ML-PBEsol gives Mg3MnCr8SiSn3 (space group Immm) a room-temperature resistivity of 110 micro-ohm cm.
ML-r²SCAN predicts that B3V (space group C2/m) has a room-temperature resistivity of 13.8 micro-ohm cm.
ML-PBEsol + SOC predicts that MgSc2Y6 (space group R-3) has a room-temperature resistivity of 183 micro-ohm cm.
ML-r²SCAN predicts that Cr4W (space group I4/m) has a room-temperature resistivity of 18.9 micro-ohm cm.
ML-r²SCAN gives Al2CoMoNi5Sc (space group P3m1) a room-temperature resistivity of 59 micro-ohm cm.
ML-r²SCAN predicts that C5OZr6 (space group C2/m) has a room-temperature resistivity of 15.9 micro-ohm cm.
ML-r²SCAN gives CaCu8Lu3 (space group P-4m2) a room-temperature resistivity of 19.8 micro-ohm cm.
ML-r²SCAN gives GeIn2Ti (space group P4/nmm) a room-temperature resistivity of 33.9 micro-ohm cm.
ML-PBEsol + SOC predicts that HfPdPt (space group P-62m) has a room-temperature resistivity of 37.9 micro-ohm cm.
ML-PBEsol predicts that Fe6Nb10Pt4Ta11 (space group C2/m) has a room-temperature resistivity of 87 micro-ohm cm.
ML-r²SCAN gives CaPtSi3Sr (space group P4/mmm) a room-temperature resistivity of 43.1 micro-ohm cm.
ML-PBEsol + SOC predicts that Zn2InSn6W3 (space group P4mm) has a room-temperature resistivity of 49 micro-ohm cm.
ML-PBEsol predicts that ZnCo5Au4 (space group P21) has a room-temperature resistivity of 11.4 micro-ohm cm.
ML-r²SCAN gives AuMg3 (space group Pm-3m) a room-temperature resistivity of 5.5 micro-ohm cm.
ML-r²SCAN predicts that CsNaSn (space group P-3m1) has a room-temperature resistivity of 85 micro-ohm cm.
ML-PBEsol + SOC predicts that AcAu2 (space group P-3) has a room-temperature resistivity of 36.3 micro-ohm cm.
ML-r²SCAN predicts that BaCa2Co6Ge6 (space group Fmmm) has a room-temperature resistivity of 45.6 micro-ohm cm.
ML-r²SCAN predicts that SrPtSi (space group P-6m2) has a room-temperature resistivity of 19.2 micro-ohm cm.
ML-r²SCAN predicts that Ag3V (space group Fm-3m) has a room-temperature resistivity of 25.8 micro-ohm cm.
ML-PBEsol + SOC predicts that C3Ta2V (space group P-3m1) has a room-temperature resistivity of 39.0 micro-ohm cm.
ML-r²SCAN gives Ga3Te2Mo3Au4 (space group P-1) a room-temperature resistivity of 93 micro-ohm cm.
ML-r²SCAN predicts that PtSiY (space group P2_13) has a room-temperature resistivity of 76 micro-ohm cm.
ML-r²SCAN predicts that Al3La2Pd (space group P6_3/mmc) has a room-temperature resistivity of 61 micro-ohm cm.
ML-r²SCAN predicts that Co45Cu10Ga4Pd2Pt15 (space group P6_3/mmc) has a room-temperature resistivity of 15.2 micro-ohm cm.
ML-PBEsol + SOC predicts that MgPdSc (space group P6_3) has a room-temperature resistivity of 77 micro-ohm cm.
ML-r²SCAN predicts that P3Pa2Rb (space group P-3m1) has a room-temperature resistivity of 111 micro-ohm cm.
ML-PBEsol predicts that C4Hf3Zr (space group C2/m) has a room-temperature resistivity of 14.2 micro-ohm cm.
ML-r²SCAN predicts that GaPd2SiTe2 (space group P6_3/mmc) has a room-temperature resistivity of 39.8 micro-ohm cm.
ML-r²SCAN predicts that Hf2ZnGe3 (space group P-4m2) has a room-temperature resistivity of 26.6 micro-ohm cm.
ML-r²SCAN gives C4PaSi2U3 (space group P-62m) a room-temperature resistivity of 108 micro-ohm cm.
ML-r²SCAN predicts that CaPdIn (space group Pnma) has a room-temperature resistivity of 18.2 micro-ohm cm.
ML-r²SCAN gives CuGaRh2 (space group P4/mmm) a room-temperature resistivity of 9.9 micro-ohm cm.